CoRhIr in P3m1
functional: ML-DFT-r2SCAN
optical absorption per unit volume of a small spherical particle in water between 400 and 700 nm: 8.39 μm²/μm³

potassium tetrachlorogallate in #19
functional: ML-r2SCAN+rVV10 and r2SCAN
maximum longitudinal piezoelectric voltage coefficient: 59 mV m/N

Mn3Rh in #223
functional: ML-DFT-r2SCAN
reflectance (λ = 550 nm): 56.9 %

Yb3Pd4 in R-3
functional: ML-DFT-r2SCAN
total magnetic moment per atom: 0.050 μ_B/atom